Machine-learning estimates (not simulated directly)

CaCdBr4 (space group C2/c, No. 15)
functional: ML-r2SCAN+rVV10
conduction-band effective mass: 0.41 m_e

CdPbBr3Cl (space group P2_13, No. 198)
functional: ML-r2SCAN+rVV10
conduction-band effective mass: 1.68 m_e

Pb2MgO2Br2 (space group C2/m)
functional: ML-r2SCAN+rVV10
conduction-band effective mass: 0.46 m_e

MnRhSnO6 (space group P4_2nm, No. 102)
functional: ML-r²SCAN
conduction-band effective mass: 6.3 m_e

K3AgSn3Se8 (space group I4_1/a, No. 88)
functional: ML-r2SCAN+rVV10
conduction-band effective mass: 0.41 m_e

LiAs2P2N7 (space group C2/c)
functional: ML-r²SCAN
conduction-band effective mass: 0.87 m_e

Li2AcBS4 (space group I-42m, No. 121)
functional: ML-HSE06 with spin-orbit coupling where it matters, over all directions
conduction-band effective mass: 0.45 m_e

K4BaP6O18 (space group R3c)
functional: ML-r²SCAN
conduction-band effective mass: 0.56 m_e

Li4In3Cu2B3S12 (space group C2/c, No. 15)
functional: ML-r2SCAN, over all directions
conduction-band effective mass: 0.54 m_e

Cs2PdH2 (space group I4/mmm)
functional: ML-r2SCAN+rVV10
conduction-band effective mass: 0.61 m_e

LaMnF7 (space group P2_1/c, No. 14)
functional: ML-r2SCAN+U
conduction-band effective mass: 18.0 m_e

KRb2InCl6 (space group R3, No. 146)
functional: ML-r²SCAN
conduction-band effective mass: 0.82 m_e

KRb2BeH5 (space group I4/mcm, No. 140)
functional: ML-r²SCAN
conduction-band effective mass: 0.76 m_e

K5BiMo4O16 (space group C2/c, No. 15)
functional: ML-r²SCAN
conduction-band effective mass: 5.4 m_e

BaTa2O3(VO4)2 (space group R-3m)
functional: ML-r²SCAN
conduction-band effective mass: 0.99 m_e

Ba3AlO3NHF (space group Pnma, No. 62)
functional: ML-r2SCAN+rVV10
conduction-band effective mass: 1.57 m_e

Be6PH9C6Cl4O2 (space group P-1, No. 2)
functional: ML-r2SCAN+rVV10
conduction-band effective mass: 3.5 m_e

Ba2Sr4Pd9O24 (space group P2/c, No. 13)
functional: ML-r²SCAN
conduction-band effective mass: 4.2 m_e

BaNiPdO4 (space group Imma, No. 74)
functional: ML-r2SCAN+U
conduction-band effective mass: 1.32 m_e

NaBiCdF6 (space group P-31c, No. 163)
functional: ML-r2SCAN+rVV10
conduction-band effective mass: 1.03 m_e

Ca2Mg3ZnSb4 (space group P21/c)
functional: ML-r2SCAN+rVV10
conduction-band effective mass: 0.40 m_e

Li2Mn3TeO8 (space group C2/m, No. 12)
functional: ML-r2SCAN+U
conduction-band effective mass: 1.48 m_e

RbZnBr3 (space group Cmc2_1, No. 36)
functional: ML-r2SCAN+rVV10
conduction-band effective mass: 0.37 m_e

Cs2Ag2NiCl6 (space group C2/m, No. 12)
functional: ML-r2SCAN+U+rVV10
conduction-band effective mass: 12.1 m_e